Machine-learning estimates, not calculations

estimated HSE06 predicts that a pair made of interstitial nitrogen and tin on the hafnium site (N_i–Sn_Hf) in monoclinic hafnium oxide has a binding energy Eb (positive if bound) for (Sn_Hf-N_i)²⁺ from Sn_Hf⁰ + N_i²⁺ of 0.3 eV.